formula, space group, system, theory, remark, result
intermetallic La6InRh, P-31c, -, ML-DFT-r2SCAN, -, RMS Fermi velocity 2.13 ×10⁵ m/s
B3C4Gd4, P2/m, -, ML-DFT-r2SCAN, -, largest frequency gap in the phonon band structure 434 cm-1
NbZn2Al, P4/mmm, -, ML-DFT-r2SCAN, -, energy of the lowest plasmon mode 16.5 eV
tetragonal Nb4O5(101) on top of monoclinic CaTiSiO5(100), -, -, ML-r²SCAN+rVV10, -, interface dipole potential -0.38 eV
FeO18P2V5, C2/m, -, ML-r²SCAN+U, -, elastic stiffness C66 53.4 GPa
InGaAs2, P-4m2, "N on In's site, in the growth that favours it most", ML-r²SCAN+rVV10 with HSE06 band edges, further charges may be stable, "defect formation energy ΔHD,q (q = +1, EF = EV) 3.08 eV"
Cu7BeGe16O40, P1, -, ML-DFT-HSE06, -, crystal density 4.66 g/cm3
gold tin antimonide Au4SnSb, P1, -, ML-DFT-r2SCAN, -, imaginary dielectric function ε2 (interband only) at 0.75 eV 75
zinc iron niobium oxide ZnFeNbO4, C2/m, -, ML-r²SCAN+U, -, estimated volume deformation potential of the minimum direct band gap 1.43 eV
intermetallic MgLa3, P63/mmc, -, ML-DFT-r2SCAN, -, Debye-averaged speed of sound 1.74 km s⁻¹
AlGeNaO4, R3c, -, "ML-r²SCAN, of the electrons alone, at long wavelengths", -, index of refraction (n) 1.536
Zr2Mn2Fe, P4/mbm, -, ML-DFT-r2SCAN, -, cohesive energy per atom 4.52 eV per atom
Ta3W3B4, Amm2, -, ML-DFT-r2SCAN, -, elastic stiffness C13 197 GPa
Tl2H2I2BrCl, Cm, -, ML-r²SCAN with spin–orbit coupling, -, magnitude of the valence-band spin splitting 17.72 meV
ZnIn2Se3S, P1, -, ML-DFT-HSE06, -, optical birefringence 0.044
vanadium gallium antimonide V2GaSb3, P-4m2, -, ML-DFT-r2SCAN, -, reflectivity (633 nm) 51.8 %
TiNb2S4O2, I41/a, at 300 K, ML-DFT-r2SCAN, -, lattice thermal conductivity κL for 100 nm grains 4.05 W/(m K)
intermetallic Ni3Pd, P63/mmc, -, ML-DFT-r2SCAN, -, transverse sound velocity 2.67 km s⁻¹
Pd3PS, P21/m, -, ML-DFT-r2SCAN, -, D(EF) 0.521 per eV per atom
C18H30Ag6N4O18Cr2, P-1, -, ML-r²SCAN+rVV10, -, elastic stiffness C13 20 GPa
Ti2Mn2Ge2RuW, P4/mmm, -, ML-DFT-r2SCAN, -, mean interband ε″ (800–2500 nm) 35.3
K2PrS4Sb, C2, "zirconium substitutional on praseodymium, under the most favorable growth conditions for the defect", ML-r²SCAN with HSE06 band edges, further charges may be stable, "defect formation energy ΔHD,q (q = 0, EF = EV) 1.13 eV"
Ba5ZrTi4O15, Cmmm, -, ML-DFT-r2SCAN, -, average volume per atom 13.2 Å3/atom
Ag2TlF5, Pnma, -, ML-DFT-r2SCAN, -, hole density-of-states effective mass 14.1 m₀